Neither calculated nor measured, every value below is a machine-learned model's estimate of what the named method would find. Some random noise has been added.

For the nearest-neighbour configuration of substitutional Fe on the Ga site and a single Re atom replacing In in crystalline InGaZnO4, with Ga and Zn ordered in rows, the pair binding energy (energy of the isolated neutral defects minus that of the neutral pair) at the ML-HSE06 level of theory is 0.38 eV.
Within ML-HSE06, the pair binding energy (neutral charge states, negative if unbound) for the first-neighbour pair formed by interstitial O and an extra Ta atom between lattice sites in zinc-blende GaSb comes to 1.53 eV.
In the case of N on the As sublattice as a nearest neighbour of the H interstitial in zinc-blende BAs, the neutral binding energy (referenced to the two isolated neutral defects, positive if pairing is favoured) from ML-HSE06 is about 2.8 eV.
In this work, the binding energy (cost of moving the two defects far apart, all species neutral) for rock-salt MgO containing one Zn atom in an interstitial position and a single P atom replacing O as nearest neighbours at the ML-HSE06 level is 6.5 eV.
According to ML-HSE06, the binding energy (separated minus paired, all defects neutral) for a defect pair in WSe2 (P63/mmc) with Ni substituting for W next to substitutional P on the W site equals about 0.7 eV.
The value we adopt for the ML-HSE06 neutral-state binding energy of the nearest-neighbour configuration of an interstitial Fe atom and Zr at an interstitial site in zinc-blende ZnTe is 1.75 eV.
Next is interstitial Al with F at an interstitial site as its nearest neighbour in ZnO (remark: all defects neutral), where ML-HSE06 puts the binding energy at 3.5 eV.
The ML-HSE06 functional places the defect-pair binding energy (all species neutral, positive for attraction) for the Te vacancy in ZnTe (F-43m) after capturing F at an interstitial site at about 3.7 eV.
If ML-HSE06 is used for the nearest-neighbour configuration of an interstitial Na atom and Y substituting for In in InP, the resulting neutral-pair binding energy is about 0.64 eV.
In this work, the complex binding energy (sum of the two neutral formation energies minus that of the neutral pair) for crystalline InGaZnO4, with Ga and Zn ordered in rows containing the Be_Ga substitutional defect and an extra Ta atom between lattice sites as nearest neighbours at the ML-HSE06 level is 4.7 eV.
The pair stabilization energy (energy saved by combining two neutral defects into a neutral complex) obtained with ML-HSE06 for an extra Nb atom between lattice sites paired with the Al-on-Sn substitution at nearest-neighbour distance in rutile SnO2 is about 4.40 eV.
Within ML-HSE06, the pair binding strength (energy by which the neutral pair lies below its separate neutral constituents) for the defect formed when the V_N defect captures Hf at an interstitial site in Si2N2O (Cmc21) comes to 3.6 eV.
Method: ML-HSE06; property: pair binding energy (energy of the isolated neutral defects minus that of the neutral pair); structure: rhombohedral LaAlO3 with the As-on-O substitution sitting right next to substitutional Pt on the Al site; value: 1.76 eV.
Note that the ML-HSE06 neutral-state binding energy for the Bi-on-O substitution with the Li-on-Ce substitution as its nearest neighbour in fluorite CeO2 is 5.8 eV.
